Machine-learning estimates, not calculations

LiH(100) on a Nb2Se9(001) substrate by ML-r²SCAN+rVV10 → separation work 0.3 J/m^2
Au(001)/lithiophosphate-type Li3PO4(110) by ML-r²SCAN+rVV10 (remark: this method failed a lab check: a work of adhesion's change between two substrates) → ideal work of separation (W_sep) 0.51 J/m^2
NbPd3(001) on a MgSc2S4(100) substrate by ML-r²SCAN+rVV10 (remark: this method failed a lab check: work of separation) → separation work 1.88 J/m^2
NbC(100) on a NaYS2(10-11) substrate by ML-r²SCAN+rVV10 (remark: this method failed a lab check: work of separation) → separation work 0.47 J/m^2
TaB2(0001) on a MgCl2(0001) substrate by ML-r²SCAN+rVV10 (remark: this method failed a lab check: work of separation) → separation work 0.25 J/m^2
bcc W(110) on a RuAl2(111) substrate by ML-r²SCAN+rVV10 (remark: this method failed a lab check: work of separation) → separation work 3.64 J/m^2
Pm-3m LaSn3(111) on C2/m TaAs2(10-1) by ML-r²SCAN+rVV10 → separation work 1.27 J/m^2
HoHg(110) on a Tb(0001) substrate by ML-r²SCAN+rVV10 → separation work 2.16 J/m^2